Estimated by a model fitted to DFT

estimated r2SCAN predicts that W on Si moving with a neighbouring V_Si in charge state +2 in 4H-SiC has a diffusion barrier of 5.53 eV.